Please note that all values here are machine-learned estimates of the indicated method's results, not actual calculations or measurements. Some random noise has been added.

Within the surrogate HSE06 approximation, the binding energy (drop in energy from two distant neutral defects to one neutral pair) for substitutional Pt on the Ge site as a nearest neighbour of W occupying one Ge site in germanium takes the value 0.6 eV.
For a system consisting of the Mo interstitial and the Cu-on-Si substitution in adjacent positions in the silicon lattice, the surrogate HSE06 binding energy (drop in energy from two distant neutral defects to one neutral pair) is about 2.2 eV.
Note that the surrogate r2SCAN+rVV10 relaxed work of separation (impurity left on the energetically preferred surface) for C-ended W2C(110) (ζ-Fe2N structure) coated with Mo(110), with C at a dose of 1.1e15 cm^-2 at the boundary (remark: this method has passed no lab check, and failed one on pairs that react) is 3.0 J/m².
When Ca occupying one Ge site and the Nb_Si substitutional defect on neighbouring sites in SiGe is treated with surrogate HSE06, the binding energy (neutral pair relative to its separate neutral parts, positive if bound) is about 3.1 eV.
As for the first-neighbour pair formed by a single Pd atom replacing Si and a substitutional Nb atom in Si, the association energy (energy released on pairing, with all species neutral) with surrogate HSE06 comes out at 2.1 eV.
Estimated interstitial-to-cluster binding energy for the defect in Si made by adding the Ti_i defect to a vacancy decorated with one As on adjacent substitutional sites (remark: all defects neutral) (surrogate HSE06): 3.1 eV.
The surrogate r2SCAN+rVV10 number for the work of adhesion (energy per area to part the interface into relaxed surfaces, leaving the impurity where the energy is lower) of the Pd(111)/delafossite-type PtCoO2(11-20) boundary decorated with H at a dose of 1.0e15 cm^-2 (remark: this method has passed no lab check, and failed one on pairs that react) is 2.17 J/m2.
For the pair binding energy (energy of the isolated neutral defects minus that of the neutral pair) for the V_Cu defect and N substituting for O side by side in Cu2O (Pn-3m), the surrogate HSE06 value is -0.5 eV.
We report the surrogate r2SCAN segregation energy (final minus initial energy as the dopant leaves the semiconductor interior for the best interface site) for an interstitial Zn atom at the interface of Si(001) with an overlayer of Er (remark: an idealized interface) as -3.4 eV.
